ML estimates (not calculations)

1. MoIn3O6 [P1]: ML-r2SCAN+U (remark: without LO-TO splitting) top zone-centre optical mode 652 cm-1
2. BaTiN4 [P-1]: ML-DFT (r2SCAN) (remark: without LO-TO splitting) top zone-centre optical mode 1679 cm-1
3. Al20Cr2La [Fd-3m]: ML-DFT (r2SCAN) (remark: without LO-TO splitting) top zone-centre optical mode 409 cm-1
4. ordered Rb0.875Na0.125VCl3 [P63/mmc]: ML-r2SCAN+U+rVV10 (remark: without LO-TO splitting) top zone-centre optical mode 347 cm-1
5. PuZrFe4Si4 [I4/mmm]: ML-DFT (r2SCAN) (remark: without LO-TO splitting) top zone-centre optical mode 414 cm-1
6. BiAuNaK [P21/m]: ML-DFT (r2SCAN) (remark: without LO-TO splitting) top zone-centre optical mode 174 cm-1
7. double antiperovskite Na6OSI2: ML-B3LYP (remark: without LO-TO splitting) top zone-centre optical mode 390 cm-1
8. V4TiTaMgNO9 [C2/c]: ML-r2SCAN+U (remark: without LO-TO splitting) top zone-centre optical mode 733 cm-1
9. Ni2K3F7 [C2]: ML-r2SCAN+U (remark: without LO-TO splitting) top zone-centre optical mode 477 cm-1
10. Cr3VS4 [P-43m]: ML-DFT (r2SCAN) (remark: without LO-TO splitting) top zone-centre optical mode 381 cm-1
11. Y3LaBaSi3O13 [P63]: ML-DFT (r2SCAN) (remark: without LO-TO splitting) top zone-centre optical mode 1013 cm-1
12. POF3 [P1]: ML-r2SCAN+rVV10 (remark: without LO-TO splitting) top zone-centre optical mode 1201 cm-1
13. Co8MnMgCa2O20 [Pbcn]: ML-r2SCAN+U (remark: without LO-TO splitting) top zone-centre optical mode 751 cm-1
14. ordered CaSn0.5Ge0.5N2 [I-4]: ML-DFT (r2SCAN) (remark: without LO-TO splitting) top zone-centre optical mode 724 cm-1
15. Cr3Ba2Sb2O2 [I4/mmm]: ML-DFT (r2SCAN) (remark: without LO-TO splitting) top zone-centre optical mode 405 cm-1
16. AlZnLuO4 [P2/m]: ML-r2SCANh (remark: without LO-TO splitting) top zone-centre optical mode 757 cm-1